Machine-learning estimates for real and hypothetical materials.

With ML-r2SCAN, we obtain for Ba2GeN2 [Cmce] a formation energy per atom of -0.70 eV atom⁻¹.
Calculations on Y2Cu [#10] with ML-r2SCAN yield a formation energy per atom of -0.12 eV atom⁻¹.
Calculations on Ga(010) on SnO2(110) (rutile structure) with ML-r²SCAN+rVV10 with HSE06 band edges yield a Schottky barrier to the conduction band of -0.38 eV.
Calculations on Mn3Fe3Co2Ni4 [#25] with ML-r2SCAN yield a predicted Eg of 0.00 eV.
Calculations on a H interstitial (H_i) in YWB4 [#55] (in the growth that favours it most) with ML-r²SCAN with HSE06 band edges (remark: further charges may be stable) yield a defect formation energy E^f for a mid-gap Fermi level of 1.51 eV.
Calculations on HfBi (110) [#227] with ML-r2SCAN yield a surface energy γ of 0.55 J/m^2.
Calculations on La3AsS6 [#36] with ML-r2SCAN yield a bulk modulus B0 of 45.7 GPa.
With ML-r2SCAN, we obtain for KBiTa4O4F16 [#34] a formation energy per atom of -3.30 eV atom⁻¹.
With ML-r²SCAN+rVV10, we obtain for a-In0.57Ga0.18Si0.14Zn0.11O1.515 (remark: a learned potential made the glass) a density of 5.86 g cm⁻³.
Calculations on a Mg self-interstitial (Mg_i) in MgAsPS2O2 [#15] (in the growth that favours it most) with ML-r²SCAN with HSE06 band edges (remark: further charges may be stable) yield a defect formation energy E^f for a mid-gap Fermi level of 3.89 eV.
Calculations on monoclinic ZrS3(001) covered by chalcopyrite AgInTe2(001) with ML-r²SCAN+rVV10 (remark: this method failed a lab check) yield a work of interfacial separation of 0.15 J/m^2.
With ML-r²SCAN+rVV10 with HSE06 band edges, we obtain for a rhombohedral InF3(01-12)/rhombohedral LaCuO2(01-12) junction a valence-band edge of InF3 above that of LaCuO2 of -4.47 eV.